Neural-network predictions for real and hypothetical materials (not simulated directly):

Na3AsPt3S6O13 (Cmc21) by ML-r2SCAN → electronic dielectric constant 3.69
junction between SrTi<sub>0.5</sub>Hf<sub>0.5</sub>O<sub>3</sub> and LaScO<sub>3</sub> (substrate: AgNb<sub>0.75</sub>Sb<sub>0.25</sub>O<sub>3</sub>(001)) by an ML model of a dielectric-dependent hybrid+SOC (remark: this method failed a lab check) → valence band lineup (SrHf<sub>0.5</sub>Ti<sub>0.5</sub>O<sub>3</sub> measured from LaScO<sub>3</sub>) -0.21 eV
tetragonal AlSi<sub>7</sub>Zr<sub>16</sub> (I422) by ML-r2SCAN → incompressibility 128 GPa
orthorhombic B<sub>4</sub>NbV<sub>2</sub> (Immm) by ML-r2SCAN → incompressibility 290 GPa
Al2TeSe2 (Cc) by ML-r2SCANh (remark: without LO-TO splitting) → highest phonon wavenumber at q = 0 (without LO–TO splitting) 409 cm-1
BeO<sub>2</sub>H<sub>2</sub>(011) on top of NbAu<sub>2</sub>(10-10) by ML-r2SCAN+rVV10 (remark: this method failed a lab check) → work of interfacial separation 1.82 J/m^2
monolayer antimonene on Bi(01-12) by ML-r2SCAN+rVV10 with HSE06 band edges (remark: this method failed a lab check) → electron barrier height 0.72 eV
P impurity in Al at T = 500 K by ML-r2SCAN → intergranular segregation free energy -0.60 eV
monoclinic Ag<sub>2</sub>Hg<sub>4</sub>O<sub>8</sub>PV (P2<sub>1</sub>) by ML-r2SCAN → shear modulus G 14.0 GPa
I4/mmm TiAl3(112) on P-4m2 AlInAs2(100) [zincblende (110)] by ML-r2SCAN+rVV10 with HSE06 band edges (remark: this method failed a lab check) → electron barrier height 0.47 eV
Ge<sub>16</sub>As<sub>21</sub>Se<sub>63</sub> glass by ML-r2SCAN with HSE06's shift (remark: a learned potential made the glass; this method failed a lab check) → predicted optical gap E<sub>opt</sub> from Tauc extrapolation 1.70 eV
Ir(100) contact to 1L-GaTe by ML-r2SCAN+rVV10 → ideal work of separation (unrelaxed) 1.63 J/m^2